Provenance: each value below was estimated by a machine-learned model emulating the named method, and none was calculated or measured. Some random noise has been added.

In the case of the Au(001)/NaCl(001) stack with Cl at 0.56 monolayer coverage between the layers (remark: this method failed a lab check: a work of adhesion's change between two substrates), the relaxed separation work from ML-r2SCAN+rVV10 is 0.3 J m⁻².
Question: For the Al(001)/C49-structured TiSi2(001) stack with a sheet density of 9.5e14 S atoms per cm² between the layers (remark: this method has passed no lab check, and failed one on pairs that react), what is the film-substrate work of separation (including relaxation, with the impurity remaining on the surface where it is more stable) in ML-r2SCAN+rVV10? Answer: about 1.0 J m⁻².
Q: What is the ML-r2SCAN+rVV10 separation energy per unit area (after relaxation, impurity kept on the side that minimizes the energy) for Ti-terminated Ti2SC(0001) covered first with 9.7 atoms/nm² of O and then with Cu(111) (remark: this method has passed no lab check, and failed one on pairs that react)? A: 1.0 J m⁻².
Entry for an overlayer of La(001) on Nb2C(01-11) with Ti impurities at 1.1e15 cm⁻² at the buried interface (remark: this method has passed no lab check, and failed one on pairs that react): ML-r2SCAN+rVV10 relaxed separation work (lower of the values for leaving the impurity on the film or on the substrate) = 2.6 J m⁻².
Entry for an interface holding N impurities at 9.2e14 cm⁻² between Cu(001) and CoSi(110) (remark: this method has passed no lab check, and failed one on pairs that react): ML-r2SCAN+rVV10 separation energy per unit area (after relaxation, impurity kept on the side that minimizes the energy) = about 1.8 J m⁻².
If ML-r²SCAN is used for the W(110)/NaF(001) boundary decorated with 14.4 O atoms per square nanometre (remark: not checked against measurements), the resulting relaxed separation energy per unit area is 0.30 J m⁻².
The value we adopt for the ML-r2SCAN+rVV10 film-substrate work of separation (including relaxation, with the impurity remaining on the surface where it is more stable) of O-terminated PdCoO2(0001) coated with Pt3Sn(111), with O at a dose of 9.0e14 cm^-2 at the boundary (remark: this method has passed no lab check, and failed one on pairs that react) is 1.4 J m⁻².
Estimated relaxed film-substrate work of separation for an interface holding H at a dose of 4.7e14 cm^-2 between Ti(0001) and NbO(110) (remark: not checked against measurements) (ML-r²SCAN): about 4.0 J m⁻².
The ML-r2SCAN+rVV10 functional places the work of adhesion (energy per area to part the interface into relaxed surfaces, leaving the impurity where the energy is lower) for the Ag(111)/Ta-terminated TaB2(0001) junction incorporating N at an areal density of 3.5 nm^-2 (remark: this method has passed no lab check, and failed one on pairs that react) at 2.8 J m⁻².
In this work, the relaxed work of separation (cost per unit area of detaching the film, with the impurity on the more favourable face) for the Sb(0001)/CaF2(111) boundary decorated with Cl at an areal density of 7.9 nm^-2 (remark: not checked against measurements) at the ML-r²SCAN level is 0.1 J m⁻².
According to ML-r²SCAN, the work of separation (relaxed separated slabs minus the joined interface, per unit area, with the impurity on its preferred side) for Cu(001) deposited over 5.6 atoms/nm² of H on corundum-structured Al2O3(11-20) (remark: not checked against measurements) equals 0.96 J m⁻².
The relaxed work of separation (impurity left on the energetically preferred surface) for Ag(111) on Pd2Si(10-11) with 3.5 atoms/nm² of S where the two meet (remark: not checked against measurements), according to ML-r²SCAN, is 1.22 J m⁻².
Estimated interfacial work of separation for Sn(100) on Ni2B(101) with 5.0e14 S atoms per square centimetre where the two meet (remark: not checked against measurements) (ML-r²SCAN): about 0.5 J m⁻².
Within the ML-r²SCAN approximation, the relaxed work of separation (impurity left on the energetically preferred surface) for VC(110) coated with RuAl(110), with 8.3e14 F atoms per square centimetre at the boundary (remark: not checked against measurements) takes the value 1.8 J m⁻².
The ML-r²SCAN functional places the relaxed separation energy per unit area for Ga(010) on MgF2(110) with Al impurities at 9.3e14 cm⁻² trapped beneath the film (remark: not checked against measurements) at about 0.4 J m⁻².
The ML-r2SCAN+rVV10 functional places the work of separation after relaxation for Rh(111) deposited over 0.20 ML of C on MoN(10-11) (remark: this method has passed no lab check, and failed one on pairs that react) at 3.54 J m⁻².
The short answer is that the ML-r2SCAN+rVV10 relaxed separation work for a layer of Ag(111) on a substrate of rock salt-structured TaN(001) with 9.4e14 N atoms per square centimetre sandwiched between them (remark: this method has passed no lab check, and failed one on pairs that react) is about 0.9 J m⁻².
For the relaxed separation work (lower of the values for leaving the impurity on the film or on the substrate) of Fe(110)/WO3(001) with F at 5.5 atoms per nm² between film and substrate (remark: this method failed a lab check: a work of adhesion's change between two substrates), ML-r2SCAN+rVV10 yields 1.1 J m⁻².
